Estimates for ideal, clean interfaces

Crystal; Theory; Separation work [J/m²]
P-62m TaN(10-10) on Fm-3m ZrB12(111); ML-estimated r²SCAN+rVV10; 5.16
antifluorite Ir₂P(110)/cubic TiC(100); ML-estimated r²SCAN+rVV10; 3.23